Surrogate-model predictions

Task: estimate the ML-estimated HSE06 result for vanadium at an interstitial site adjacent to nickel at an interstitial site in diamond cubic Si [#227].
Answer: binding energy Eb for Ni_i (q = 0) + vanadium_i (q = +2) → (Ni_i–vanadium_i) (q = +2) (energy released on pairing) 0.19 eV

Task: estimate the ML-estimated HSE06 result for the Sn_Si-N_i complex in 4H-SiC.
Answer: binding energy (positive if they attract) (Sn_Si(0) + N_i(+2) → Sn_Si–N_i(+2)) -0.07 eV

Task: estimate the ML-estimated HSE06 result for a single Si atom replacing O paired with the Be_Al substitutional defect at nearest-neighbour distance in θ-Al2O3 [C2/m] (remark: shallow levels aren't counted).
Answer: transition level above valence band (-1/-2) 4.86 eV

Q: What does ML-estimated HSE06 give for Na on Al's site next to a vacancy of Al in wurtzite AlN [P63mc] (remark: shallow levels aren't counted)?
A: The thermodynamic 0/-1 level above the valence band is 1.93 eV.